Estimates from a network trained on simulations for possibly hypothetical materials (not calculations)

crystal	space group	case	theory	remark	result
NaNbO3/La0.5Y0.5ScO3 heterojunction, pseudomorphic on BaZrO3(001)	-	-	an ML model of a dielectric-dependent hybrid+SOC	this method failed a lab check	electron barrier from the first layer into the second 2.76 eV
Ba2AlNbO6	Fm-3m	nitrogen substituting for oxygen (N_O)	ML-HSE06 hybrid DFT	further charges may be stable	transition level above valence band (+1/0) 1.39 eV
non-crystalline Ni-S-Ga-Ge (25 at.% S, 22 at.% Ga and 4 at.% Ge, balance Ni)	-	-	ML-r2SCAN+rVV10	a learned potential made the glass	density 6.44 g/cm³
Al2Ti2GeSi	P4mm	germanium–silicon anti-site defect pair, charge: 0	ML-r2SCAN meta-GGA	-	energy to exchange two nearby atoms -0.12 eV
La4Rh3CrO12	P-1	-	ML-r2SCAN+U	-	bulk modulus 188 GPa
Ga4SnAs2Se	I-42m	-	ML-r2SCAN meta-GGA	-	static dielectric constant 16.1
Sr0.5Pb0.5TiO3/BiYO3 heterojunction, pseudomorphic on PbSnO3(001)	-	-	an ML model of a dielectric-dependent hybrid+SOC	this method failed a lab check	hole barrier from the first layer into the second -0.16 eV
NbS2Br2 homobilayer	-	-	ML-r2SCAN+rVV10	this method failed a lab check	work of separation 0.224 J/m²